Estimated by a model fitted to DFT

formula; symmetry; system; functional; result
Cu2O; -; diffusing B interstitials in charge state -1, cuprite; ML-r2SCAN; migration barrier 1.12 eV
CoSi2; Fm-3m; Ba migration by the vacancy mechanism, fluorite-type, on Co's site, paired with a vacancy of Co; surrogate r2SCAN; migration barrier 2.97 eV
bulk 2H-WSe2; -; Ti_W-Li_i pair; ML-HSE06; binding energy (positive if they attract) (Fermi level at mid-gap) 0.87 eV
diamond-cubic Ge; Fd-3m; C_Ge-Li_Ge pair; surrogate HSE06; energy released by the reaction C_Ge(0) + Li_Ge(-3) → C_Ge–Li_Ge(-3) 0.64 eV